At the ML-r2SCAN+rVV10 level, C18H20N8O2Pt (space group P-1) shows an effective hole mass of 7.7 mₑ. At the ML-r2SCAN+U+rVV10 level, CoPt(VH3)4(Zr2O4)2·4H2O (space group I222) shows an effective hole mass of 11.5 mₑ. According to ML-r2SCAN with hybrid band edges, amorphous Si1O1.22N0.52 on InAs (remark: a learned potential made the glass; this method failed a lab check) has a CBO (barrier for electrons) of 4.49 eV. According to ML-HSE06 + spin-orbit coupling, In0.375Al0.1875Ga0.4375Sb/Al0.25Ga0.75As0.3125P0.6875 on GaAs(001) (remark: this method failed a lab check) has a valence band offset ΔEv (positive if lower in the second layer) of 1.50 eV. At the ML-r2SCAN level, a-GeTaMgOx (Ge:Ta:Mg = 76:19:5) (remark: a learned potential made the glass) shows an estimated band gap including tail states of 3.74 eV. At the ML-r2SCAN with HSE06 band edges level, Ag on S's site in Ag2Al2Te3S (space group C2) (in the growth that favours it most) (remark: further charges may be stable) shows an energy of defect formation with the Fermi level at the gap centre of 1.65 eV. According to ML-r2SCAN, Rh and Sn on each other's sites in Rh2Sn (space group Fd-3m) (charge: 0) has a formation energy of a close antisite pair of 2.43 eV. At the ML-r2SCAN+U level, BaVP2O8 (space group P-1) shows a formation energy per atom of -2.76 eV per atom. At the ML-r2SCAN+rVV10 with HSE06 band edges level, Ru(10-11)/ML arsenene (remark: this method failed a lab check) shows an electron injection barrier of 0.92 eV. According to ML-r2SCAN, PtBaGe2 (space group Immm) has a K0 of 74 GPa. According to ML-r2SCAN, Zn3IrN3 (space group Cmcm) (remark: without LO-TO splitting) has a maximum zone-center phonon frequency (no LO-TO splitting) of 804 cm⁻¹. At the ML-HSE06 level, C on O's site in SrSnO3 (space group I4/mcm) (remark: further charges may be stable) shows a (+/0) level relative to the valence band maximum of 2.76 eV. According to ML-r2SCAN+rVV10 with HSE06 band edges, β-Co(100) on cubic SiC2N4(110) (remark: this method failed a lab check) has an electron injection barrier of 2.97 eV. According to ML-r2SCAN+rVV10, Li3Be2Sn2AsP4 (space group C2) has an effective hole mass of 0.44 mₑ. According to ML-r2SCAN+rVV10, N22H10Br2F4 (space group P-1) has an effective hole mass of 10.1 mₑ. According to ML-r2SCAN+rVV10, CoAl(110) on LaPO4(001) (monazite structure) (remark: this method failed a lab check) has an interface separation energy of 0.80 J/m^2. At the ML-r2SCAN on a learned potential's paths level, P vacancy hopping in nickel diphosphide (space group C2/c) (path: the easiest) shows a migration barrier of 0.93 eV. According to ML-PBEsol+U, V4TlLa3O12 (space group P-1) has an electronic dielectric constant of 7.64. According to ML-r2SCAN, SbCdF3(10-14) (space group R-3c) (from the bulk band edges) has an ionisation energy of 5.58 eV. According to ML-r2SCAN with HSE06's shift, a-Ta0.26Hf0.25Ti0.25Nb0.24Ox (remark: a learned potential made the glass; this method failed a lab check) has an estimated Eg (Tauc) of 4.27 eV. At the ML-HSE06 level, SnLiKF6 (space group P-31c) shows an estimated band gap Eg of 8.10 eV. At the ML-r2SCAN+rVV10 level, amorphous Nb52B48 at 2.301 g/cm³ (remark: a learned potential made the glass) shows a tensile modulus of 258 GPa. At the ML-r2SCAN+rVV10 with HSE06 band edges level, the orthorhombic SrN6(001)/monoclinic ScAl3N4(010) [wurtzite (11-20)] heterointerface shows a valence band offset ΔEv (positive if lower in the substrate) of -0.61 eV. At the ML-r2SCAN level, Hf2Si on InAs(001) shows an interface energy E_int of 0.38 J/m^2.